Surrogate-model predictions

ML-estimated r2SCAN+rVV10 gives LaGa$_{2}$(0001) [P6/mmm] grown on SrPd$_{2}$(111) [Fd-3m] a work of separation of 2.14 J/m².

ML-estimated r2SCAN+rVV10 gives P63/mmc Zn(0001) on P21/m Ir4Si5(001) a work of separation of 2.23 J/m².

ML-estimated r2SCAN+rVV10 predicts that iron(110) [Im-3m] grown on calcium sulfate (100) [Cmcm] (remark: this method failed a lab check: work of separation) has a work of separation of 0.58 J/m².

ML-estimated r2SCAN+rVV10 predicts that ZrNi$_{3}$(0001) [P6$_{3}$/mmc] grown on Cu$_{2}$HgSiTe$_{4}$(110) [I-42m] (remark: this method failed a lab check: work of separation) has a work of separation of 2.24 J/m².

ML-estimated r2SCAN+rVV10 gives ruthenium aluminide (100) [Pm-3m] grown on yttrium dihydride (110) [Fm-3m] a work of separation of 3.34 J/m².

ML-estimated r2SCAN+rVV10 predicts that tungsten mononitride (0001) [P-6m2] grown on BaPd(010) [Cmcm] has a work of separation of 2.9 J/m².

ML-estimated r2SCAN+rVV10 predicts that scandium monosulfide (100) [Fm-3m] grown on ruthenium diselenide (100) [Pa-3] (remark: this method failed a lab check: work of separation) has a work of separation of 1.29 J/m².

ML-estimated r2SCAN+rVV10 gives lanthanum tristannide (111) [Pm-3m] grown on Ba$_{3}$SnO(111) [Pm-3m] a work of separation of 1.38 J/m².

ML-estimated r2SCAN+rVV10 predicts that iron(110) [Im-3m] grown on CaMg$_{2}$As$_{2}$(0001) [P-3m1] (remark: this method failed a lab check: work of separation) has a work of separation of 1.45 J/m².

ML-estimated r2SCAN+rVV10 gives TmMg(110) [Pm-3m] grown on rhodium(III) oxide (100) [Pbcn] (remark: this method failed a lab check: work of separation) a work of separation of 4.87 J/m².

ML-estimated r2SCAN+rVV10 predicts that MnGa(001) [P4/mmm] grown on Li$_{2}$CeP$_{2}$(10-11) [P-3m1] (remark: this method failed a lab check: work of separation) has a work of separation of 1.99 J/m².

ML-estimated r2SCAN+rVV10 predicts that LiTl(110) [Pm-3m] grown on LaCd(100) [Pm-3m] has a work of separation of 1.48 J/m².

ML-estimated r2SCAN+rVV10 gives Ti$_{3}$B$_{4}$(001) [Immm] grown on Pd$_{3}$S(111) [Cmcm] a work of separation of 4.64 J/m².

ML-estimated r2SCAN+rVV10 predicts that I4/m Ti5Se4(110) on Im-3m Na(110) has a work of separation of 0.67 J/m².

ML-estimated r2SCAN+rVV10 gives AuZn(110) [Pm-3m] grown on La$_{2}$BiO$_{2}$(101) [I4/mmm] a work of separation of 1.29 J/m².

ML-estimated r2SCAN+rVV10 predicts that PtIn$_{2}$(111) [Fm-3m] grown on silicon(111) [Fd-3m] (remark: this method failed a lab check: work of separation) has a work of separation of 2.07 J/m².

ML-estimated r2SCAN+rVV10 predicts that F-43m CdSe(111)A on P-3m1 BaMg2P2(0001) has a work of separation of 1.06 J/m².

ML-estimated r2SCAN+rVV10 predicts that cadmium sulfide (110) [F-43m] grown on Ba$_{2}$PdF$_{6}$(100) [Cmce] has a work of separation of 0.69 J/m².

ML-estimated r2SCAN+rVV10 gives LaZn(110) [Pm-3m] grown on rubidium azide (001) [I4/mcm] (remark: this method failed a lab check: work of separation) a work of separation of 0.71 J/m².

ML-estimated r2SCAN+rVV10 predicts that Co$_{2}$FeAl(100) [Fm-3m] grown on thorium monotelluride (110) [Pm-3m] has a work of separation of 3.34 J/m².

ML-estimated r2SCAN+rVV10 predicts that indium bismuthide (102) [P4/nmm] grown on HgIn(01-12) [R-3m] has a work of separation of 0.73 J/m².

ML-estimated r2SCAN+rVV10 predicts that YIr$_{2}$(100) [Fd-3m] grown on LaPd$_{3}$(100) [Pm-3m] has a work of separation of 3.63 J/m².

ML-estimated r2SCAN+rVV10 gives Pm-3m FeCo(110) on P4/mbm Hf3Ge2(100) a work of separation of 3.75 J/m².

ML-estimated r2SCAN+rVV10 predicts that IrGe$_{4}$(10-11) [P3$_{1}$21] grown on sodium fluoride (100) [Fm-3m] (remark: this method failed a lab check: work of separation) has a work of separation of 0.34 J/m².